an ML model of the study of adsorption in HSE06+D4 (starting from r2SCAN's structures) gives monoclinic Hf$_{3}$O$_{20}$P$_{6}$Zn(11$\bar{2}$) [C2/m] an adsorption energy of OH by HSE06+D4 of -0.15 eV.
ML-DFT-r2SCAN gives the (110) surface of SmIr4B4 [P42/n] an adsorption energy of H by r2SCAN of -0.67 eV.
ML-BEEF-vdW, on RPBE's structures predicts that tetragonal PtRhTiZn(001) [I$\bar{4}$m2] has an adsorption energy of CO by BEEF-vdW of -1.23 eV.
ML-RPBE gives orthorhombic Al$_{6}$Co$_{5}$(001) [Immm] an adsorption energy of H by RPBE of -0.45 eV.